Rough figures, taken from calculations and perturbed at random

We ran approximate DFT-HSE06 on an oxygen divacancy in HfO2 [Pca21] and found that its transition level above valence band (+2/+1) is 3.33 eV.